None of the values below was calculated or measured; each is a machine-learned estimate of what the named method would yield. Some random noise has been added.

The interstitial trapping energy that surrogate HSE06 assigns to diamond cubic Si (Fd-3m) containing a single S interstitial attached to a vacancy with one N on neighbouring lattice sites (remark: all defects neutral) is 5.8 eV.
The short answer is that the surrogate r2SCAN minimum segregation energy (interface minus semiconductor interior, at the most favourable site) for S on the Si sublattice at the Si(111) face beneath a layer of Mg2La (relaxed from COD 2206344) (remark: an idealized interface) is -3.2 eV.
Question: For a complex of a substitutional Ag impurity at the Si site and a substitutional Cr impurity at the Si site in zinc blende SiGe (compositionally ordered alloy), what is the binding energy (> 0 is attractive) for neutral defects in surrogate HSE06? Answer: about 0.30 eV.
As for the ScGe/Ge(001) interface with the Ag_i defect (remark: an idealized interface), the interface segregation energy (lowest-energy interface site minus semiconductor bulk site) with surrogate r2SCAN comes out at about -0.85 eV.
For one Sc atom in an interstitial position at the interface of Ge(110) with an overlayer of La (fcc) (remark: an idealized interface), the surrogate r2SCAN interface segregation energy (lowest-energy interface site minus semiconductor bulk site) is about -3.0 eV.
For a system consisting of interstitial Cu at the interface of Ta2Co (relaxed from COD 1524529) on Si(001) (remark: an idealized interface), the surrogate r2SCAN dopant segregation energy (positive if the dopant prefers the semiconductor interior to every interface site) is -1.7 eV.
With exchange and correlation described by surrogate r2SCAN, the bulk-to-interface transfer energy (dopant energy at the best interface site minus that in the semiconductor) for an interstitial Au atom at the YC2 (relaxed from COD 1532420)/Si(110) interface (remark: an idealized interface) is about -3.35 eV.
What does surrogate HSE06 give for the binding energy Eb for neutral pair from neutral constituents (energy cost of separating the pair) of the B–B complex (B_Ge–B_Si) in zinc-blende SiGe (alloy in an ordered configuration)? about -0.10 eV.
In surrogate HSE06, the pairing energy (positive if bound) for neutral defects associated with a defect pair of a Cd substitutional and a Bi substitutional in Si-I is 1.72 eV.
Surrogate HSE06 predicts the binding energy (positive if they attract) (between neutral defects) for a complex of Ta replacing Zr and Mn replacing Hf (Ta_Zr–Mn_Hf) in ordered Hf0.5Zr0.5O2 (Pc, monoclinic, ordered alloy phase) to be 3.8 eV.
With surrogate r2SCAN, the solute segregation energy (energy with the dopant at its preferred interface site less that with it in the semiconductor) for one Cl atom in an interstitial position at the interface of Zr0.7La0.3O1.85 on Si(001) (remark: an idealized interface; a learned potential made the glass) is -4.06 eV.
Within surrogate HSE06, the Eb (energy released on pairing) for neutral pair from neutral constituents for a substitutional Br impurity at the P site neighboring a substitutional Si impurity at the P site (Br_P–Si_P) in 3C-gallium phosphide comes to 1.6 eV.
Modelling the P-on-Si substitution at the interface of Zr0.9Al0.1O1.95 on Si(001) (remark: an idealized interface; a learned potential made the glass) with surrogate r2SCAN, one finds that the energy of segregation (dopant at the optimal interface site minus dopant in the semiconductor) is about -0.5 eV.
Method: surrogate r2SCAN; property: work of separation (relaxed separated slabs minus the joined interface, per unit area, with the impurity on its preferred side); structure: tetragonal zirconia-structured HfO2(101) coated with Re(0001), with H at an areal density of 13.4 nm^-2 at the boundary (remark: not checked against measurements); value: 0.1 J/m^2.
Surrogate HSE06 E_bind (> 0 is attractive) for neutral defects for the nickel–vacancy complex (Ni_{i}–V_{Al}) in corundum (aluminum oxide): about 11.1 eV.
We consider WSi-terminated W5Si3(110) covered first with F at 14.2 atoms per nm² and then with NiAl(110) (remark: this method has passed no lab check, and failed one on pairs that react), for which the surrogate r2SCAN+rVV10 relaxed interfacial work of separation is about 0.6 J/m^2.
The work of separation that surrogate r2SCAN+rVV10 assigns to Ni(111) in contact with AlN(10-10) across an interface containing P at a coverage of 0.58 ML (remark: this method failed its lab check) is 1.03 J/m^2.
